Q: What does ML-DFT (r2SCAN) give for Hf3Nb3NiPd in P213, no. 198?
A: The ΔE_f is -0.22 eV/atom.

Q: What does ML-r2SCAN and r2SCAN+rVV10 give for NiHf3S6 in Pnma, no. 62?
A: The electronic dielectric constant is 11.9.

Q: What does ML-r2SCAN+rVV10 give for the Cr (110)–single-layer GaTe interface?
A: The unrelaxed separation energy per unit area is 1.34 J m⁻².

Q: What does ML-DFT (r2SCAN) give for amorphous Si82Mg10Ti8 oxide (remark: a learned potential made the glass)?
A: The energy of formation is -2.92 eV/atom.

Q: What does ML-DFT (r2SCAN) give for a neutral Fe vacancy defect in FeIr2 in I4/mmm, no. 139 (under iron-rich conditions)?
A: The formation energy is 2.15 eV.

Task: estimate the ML-r2SCAN+rVV10 result for NaPbAuS2 in P3, no. 143.
Answer: G 11.4 GPa

Q: What does ML-r2SCAN with HSE06 band edges give for Ca-site Ba in CaH2 in Pnma, no. 62 (defect formation energy minimized over growth conditions) (remark: further charges may be stable)?
A: The formation energy (E_F = E_g/2) is 1.11 eV.

Q: What does ML-hybrid DFT (HSE06) give for O-site Cl in C6H4CsNO3 in P21/c, no. 14 (remark: further charges may be stable)?
A: The acceptor level (0/-) above E_v is 3.66 eV.

Q: What does ML-r2SCAN+rVV10 give for a hexagonal ZnO (10-10)/monoclinic Pt5Se4 (001) junction (remark: this method failed a lab check)?
A: The separation work is 0.91 J m⁻².

Q: What does ML-DFT (r2SCAN) give for La2Mg3 in P4/mmm, no. 123?
A: The ΔE_f is -0.10 eV/atom.

Task: estimate the ML-r2SCAN+rVV10 result for C8H16N2S4 in P21/c, no. 14.
Answer: electron band mass 3.7 mₑ

Q: What does ML-r2SCAN with HSE06 band edges give for ZrB2 deposited on diamond (110) (remark: this method failed a lab check)?
A: The E_c − E_F at the interface is 4.25 eV.

Task: estimate the ML-DFT (r2SCAN) result for amorphous In-Zn-Ga-O (cation ratio In:Zn:Ga = 61:34:5) (remark: a learned potential made the glass).
Answer: ε(0) 15.0

Q: What does ML-r2SCAN+rVV10 give for amorphous Si-B-O-N (cation ratio Si:B = 73:27, N/(N+O) = 0.54) (remark: a learned potential made the glass)?
A: The elastic modulus is 144 GPa.

Task: estimate the ML-DFT (r2SCAN) result for the (110) surface of Ru3Ir in P21/m.
Answer: surface formation energy 3.18 J m⁻²

Q: What does ML-DFT (PBEsol) give for ZrTa2Ni2B4C3 in P-6m2?
A: The bulk elastic modulus is 280 GPa.